According to ML-r2SCAN+rVV10, amorphous Si41Ag23Te30Se6 (remark: a learned potential made the glass) has a mass density ρm of 5.31 g/cm3.
According to ML-r2SCAN+rVV10, amorphous Ba27S73 (remark: a learned potential made the glass) has a mass density ρm of 3.93 g/cm3.
According to ML-r2SCAN+rVV10, a-In29.7Sr19O26.7N24.6 (remark: a learned potential made the glass) has a mass density ρm of 5.70 g/cm3.
At the ML-r2SCAN+rVV10 level, amorphous Al0.78Si0.22O1.112N0.332 (remark: a learned potential made the glass) shows a mass density ρm of 3.04 g/cm3.
According to ML-r2SCAN+rVV10, amorphous 66.7SiO2–32.3TeO2–1Al2O3 (mol%) (remark: a learned potential made the glass) has a mass density ρm of 3.44 g/cm3.
According to ML-r2SCAN+rVV10, amorphous Mg81Ge19 oxide (remark: a learned potential made the glass) has a mass density ρm of 3.46 g/cm3.
According to ML-r2SCAN+rVV10, amorphous Sn0.79Ca0.21O0.551N0.826 (remark: a learned potential made the glass) has a mass density ρm of 5.76 g/cm3.
According to ML-r2SCAN+rVV10, amorphous 54.9HfO2–41.5SrO–3.6La2O3 (mol%) (remark: a learned potential made the glass) has a mass density ρm of 7.03 g/cm3.
According to ML-r2SCAN+rVV10, amorphous Al74B26 oxynitride with 68% N (remark: a learned potential made the glass) has a mass density ρm of 2.91 g/cm3.
At the ML-r2SCAN+rVV10 level, amorphous 37.9Bi2O3–62.1GeO2 (mol%) (remark: a learned potential made the glass) shows a mass density ρm of 6.91 g/cm3.
At the ML-r2SCAN+rVV10 level, amorphous B0.75Si0.25O1.371N0.169 (remark: a learned potential made the glass) shows a mass density ρm of 2.05 g/cm3.
At the ML-r2SCAN level, amorphous Fe50Co30Mg20 (remark: a learned potential made the glass) shows a mass density ρm of 6.43 g/cm3.
At the ML-r2SCAN+rVV10 level, amorphous In52Sn29Ga12Ba7 oxide (remark: a learned potential made the glass) shows a mass density ρm of 6.49 g/cm3.
At the ML-r2SCAN+rVV10 level, amorphous Sn28As43Te22Se7 (remark: a learned potential made the glass) shows a mass density ρm of 5.60 g/cm3.
According to ML-r2SCAN+rVV10, amorphous Ge19Sb18Se63 (remark: a learned potential made the glass) has a mass density ρm of 4.61 g/cm3.
According to ML-r2SCAN+rVV10, amorphous Si0.75Ba0.25O0.554N0.797 (remark: a learned potential made the glass) has a mass density ρm of 3.69 g/cm3.
At the ML-r2SCAN+rVV10 level, amorphous 66.7SiO2–21.2B2O3–12.1HfO2 (mol%) (remark: a learned potential made the glass) shows a mass density ρm of 2.72 g/cm3.
According to ML-r2SCAN+rVV10, amorphous 55.7SiO2–30.7GeO2–13.6P2O5 (mol%) (remark: a learned potential made the glass) has a mass density ρm of 2.73 g/cm3.
At the ML-r2SCAN+rVV10 level, amorphous 85.1ZnO–12.6In2O3–2.3Al2O3 (mol%) (remark: a learned potential made the glass) shows a mass density ρm of 5.82 g/cm3.
According to ML-r2SCAN+rVV10, amorphous Y0.53Si0.47O1.283N0.301 (remark: a learned potential made the glass) has a mass density ρm of 4.13 g/cm3.
At the ML-r2SCAN level, amorphous Fe61Co16B19C4 (remark: a learned potential made the glass) shows a mass density ρm of 7.49 g/cm3.
At the ML-r2SCAN+rVV10 level, amorphous As17Hf14Te69 (remark: a learned potential made the glass) shows a mass density ρm of 6.00 g/cm3.
According to ML-r2SCAN+rVV10, amorphous Si0.71Mg0.29O1.561N0.1 (remark: a learned potential made the glass) has a mass density ρm of 2.56 g/cm3.
At the ML-r2SCAN+rVV10 level, amorphous Sb59Ga3S34Se4 (remark: a learned potential made the glass) shows a mass density ρm of 5.01 g/cm3.